# Surrogate-model predictions for possibly hypothetical materials

Calculations on the Ru3SeS5(100) surface (space group No. 19) with ML-r²SCAN yield an IP of 5.10 eV.
Calculations on the (101) surface of Ca3Sc6Te8O4 (space group Pmm2) with ML-r2SCAN+rVV10 yield an IP of 4.84 eV.
With ML-r²SCAN, we obtain for the CrMn2TeSe2(130) surface (space group No. 72) an IP of 5.13 eV.
With ML-r2SCAN+U, we obtain for the (001) surface plane of dysprosium oxide (Dy2O3) (space group No. 12) (remark: 4f levels left out) an IP of 6.35 eV.
Calculations on the (012) surface of EuDyCuS3 (space group Pnma) with ML-r²SCAN (remark: 4f levels left out) yield an IP of 3.36 eV.
Calculations on the Co2Sr3O5(001) surface (space group No. 71) with ML-r2SCAN+U yield an IP of 2.68 eV.
With ML-r²SCAN, we obtain for the P2Te2O9(10-1) surface (space group No. 9) an IP of 7.28 eV.
With ML-r2SCAN+rVV10, we obtain for the LaTl2Sb4O12Cl(0001) surface (space group No. 148) an IP of 6.49 eV.